ML-r2SCAN meta-GGA predicts that a (10-11)-oriented Zr5Sc4 surface (space group P-6m2) has a surface energy of 1.59 J/m2. ML-r2SCAN meta-GGA predicts that the (111) surface of Co10GeB3 (space group Fm-3m) has an energy of fluorine adsorption with the regularized-restored SCAN (r²SCAN) functional of -0.87 eV. ML-r2SCAN meta-GGA gives a (001)-oriented YGeF7 surface (space group P21) (from the bulk band edges) a VBM depth below vacuum of 11.17 eV. ML-r2SCAN meta-GGA predicts that IrCo6Sb (space group P-6m2) has an unscreened plasma frequency of 3.96 eV. ML-r2SCAN+rVV10 gives a dilute Te solute in Bi (space group C2/m) a solution energy relative to the elemental solute of -0.19 eV. ML-r2SCAN meta-GGA gives Fe5NbSc19SiAs7 (space group I-4) a modulus of rigidity of 49 GPa. ML-r2SCAN+rVV10 gives NiMn3PC2 (space group Amm2) a modulus of rigidity of 95 GPa. ML-r2SCAN meta-GGA predicts that C34H20F4O2 (space group Pm-3n) has an ε_elec from r2SCAN of 2.78. ML-r2SCAN+rVV10 predicts that amorphous Si0.52B0.48O0.48N0.853 (remark: a learned potential made the glass) has a formation energy relative to the pure elements of -1.55 eV per atom. ML-HSE06 hybrid DFT predicts that HoAuSi (space group F-43m) has an electronic contribution to the dielectric constant of 17.7. ML-DD-RSH-CAM predicts that CaSi2B2O8 (space group Pnma) has an estimated band gap of 10.32 eV. ML-r2SCAN meta-GGA gives the (Be_Ge + Ge_Be) defect complex in chalcopyrite BeGeAs2 (charge: 0) a ΔE for site exchange of a nearby atom pair of 0.86 eV. ML-r2SCAN+rVV10 with HSE06 band edges predicts that Al on Te's site in Te2O3F2 (space group P-1) (remark: further charges may be stable) has an E(0/-) - E_VBM of 1.30 eV. ML-r2SCAN meta-GGA gives TlBMoO4 (space group Cmcm) a static dielectric constant κ of 16.2. ML-r2SCAN+rVV10 with HSE06 band edges predicts that Sb(0001) on AlN(10−10) (wurtzite structure) has an n-type SBH of 3.17 eV. ML-r2SCAN+U+rVV10 gives W3Te2O15 (space group R3c) a bulk modulus B_0 of 77 GPa. ML-r2SCAN meta-GGA predicts that Pd9ScTe2 (space group C2/m) has an estimated band gap of 0.00 eV. ML-r2SCAN meta-GGA gives Ba2Sc6Cd2Se13 (space group R-3m) an electron band mass of 0.65 m0. ML-r2SCAN with HSE06's shift predicts that amorphous Si0.73Ba0.27O0.611N0.746 (remark: a learned potential made the glass; this method failed a lab check) has an estimated Tauc gap of 4.42 eV. ML-HSE06 hybrid DFT predicts that SrSb4S7 (space group Cm) has an electronic contribution to the dielectric constant of 9.4. an ML model of a dielectric-dependent hybrid + spin-orbit coupling gives AgNb0.5Sb0.5O3/CaZrO3 on KNbO3(001) (remark: this method failed a lab check) a conduction band lineup (second layer measured from the first layer) of 2.25 eV. ML-r2SCAN+rVV10 gives CuBa4Ge3Sb4 (space group P-3m1) an unscreened plasma frequency of 2.28 eV. an ML model of a dielectric-dependent hybrid + spin-orbit coupling gives the interface of K0.5Ag0.5SbO3 with KTaO3, pseudomorphic on LaAlO3(001) (remark: this method failed a lab check) a conduction band lineup (second layer measured from the first layer) of 1.87 eV. ML-HSE06 hybrid DFT gives RbVK2F4 (space group Cc) an estimated band gap of 2.46 eV.